CuTe2H (P21/c) by ML-r²SCAN+rVV10 => CBM effective mass 0.42 m₀
Au5Pt10Pd3Yb2 (P6_3mc), (10-10) facet by ML-r²SCAN => work function Φ 5.14 eV
KPrSnTeSe2 (P3m1) by ML-r²SCAN+rVV10 => bulk elastic modulus 34.9 GPa
a-SiLaON (32.3 at.% Si, 5.3 at.% La, 42.5 at.% O and 20 at.% N) by ML-r²SCAN+rVV10 (remark: a learned potential made the glass) => energy of formation from the elements -2.41 eV/atom
Na2HCl2F (P1) by ML-r²SCAN => hole effective mass 4.6 m₀
Gd2TeO6 (P2_12_12_1), (010) facet by ML-r²SCAN => surface energy 1.25 J m-2
BICl4 (C2/c) by ML-HSE06 => estimated Eg 3.21 eV
MoO3(100)/Mg3Sb2(01-11) interface, fit 2 by ML-r²SCAN+rVV10 (remark: this method failed a lab check) => ideal work of separation (W_sep) 1.04 J m-2
Pd2Ba6As (C2/m), (111) facet by ML-RPBE => E_ads(N) from RPBE -0.35 eV
AlGaN2(10-10)/CaSi interface by ML-r²SCAN => interface energy per unit area 0.88 J m-2
S7H8N2O8 (P-1) by ML-r²SCAN+rVV10 => hole effective mass 10.4 m₀
Sr4I7Br (P4_2/nmc) by ML-HSE06+D3 => E_form -1.98 eV/atom
ML ZrS2 on a CoSi2(110) electrode by ML-r²SCAN+rVV10 => unrelaxed interfacial cleavage energy 0.78 J m-2
Sr2NdMoO6 (P-1), (1-11) surface, from the bulk band edges by ML-HSE06 (remark: 4f levels left out) => valence band maximum below the vacuum level 4.38 eV
Ca2Ce7O16 (Fddd) by ML-r²SCAN+U => modulus of rigidity 62 GPa
FeGaLa2N4 (C2/m) by ML-r²SCAN => electronic part of the relative permittivity at the r²SCAN level 9.4
SrHf0.5Ti0.5O3/SrSnO3 on LaScO3(001) by an ML model of a dielectric-dependent hybrid + SOC (remark: this method failed a lab check) => conduction band lineup (second layer measured from the first layer) -0.86 eV
film of TaSi2(10-10) on LaAsTe(101) by ML-r²SCAN+rVV10 with HSE06 band edges (remark: this method failed a lab check) => φBn 0.11 eV
ML PbI2 on a Pb(110) electrode by ML-r²SCAN+rVV10 => unrelaxed interfacial cleavage energy 0.24 J m-2
a-B–Zr–O (39.04 at.% B, 0.8 at.% Zr and 60.16 at.% O) by ML-r²SCAN+rVV10 (remark: a learned potential made the glass) => elastic modulus (E) 33.7 GPa
Fm-3m TiN(100) on Fm-3m SrSe(100) by ML-r²SCAN+rVV10 with HSE06 band edges (remark: this method failed a lab check) => φBn 0.58 eV
In0.125Al0.6875Ga0.1875N/In0.125Al0.875N on GaN(0001) by ML-HSE06 + SOC (remark: this method failed a lab check) => valence band lineup (first layer measured from the second layer) 0.09 eV
Cu4LaSrSbP3 (Pc) by ML-r²SCAN => plasma energy ħω_p 3.25 eV
Ta3Ge (Pm-3n) by ML-r²SCAN => orientation-averaged linear expansion coefficient α(300 K) 7.6 10⁻⁶/K